Values estimated by a neural network for real and hypothetical materials.

## RbW3Cl9 [P-3]
ML-r²SCAN+U+rVV10 results
hole mass: 6.5 m₀

## B2 F1 H1 O8 S2 [I-4m2]
ML-r2SCAN results
hole mass: 7.7 m₀

## FeSc(SbO4)2 [I-4m2]
ML-r²SCAN+U results
hole mass: 2.63 m₀

## Mn(SCN)2·4H2O [P21/c]
ML-r²SCAN+rVV10 results
hole mass: 15.2 m₀

## C10H14ClMnN5O5 [P-1]
ML-r²SCAN+rVV10 results
hole mass: 22.4 m₀

## C6H8F2CdN2 [C2/m]
ML-r²SCAN+rVV10 results
hole mass: 3.07 m₀

## Ca1 Se2 [P-1]
ML-r²SCAN+rVV10 results
hole mass: 0.82 m₀

## Cr1 Cu3 F12 Rb4 [P-4m2]
ML-r²SCAN+U results
hole mass: 2.46 m₀

## Ba3 La2 N6 U1 [C2/m]
ML-r2SCAN results
hole mass: 0.95 m₀

## Br5 Mn1 Rb3 [I4/mcm]
ML-r²SCAN+U+rVV10 results
hole mass: 5.3 m₀

## Ac1 As2 K1 Li2 [P-3m1]
ML-r²SCAN+rVV10 results
hole mass: 0.61 m₀

## Bi1 O8 V2 Y1 [I-4m2]
ML-r2SCAN results
hole mass: 1.56 m₀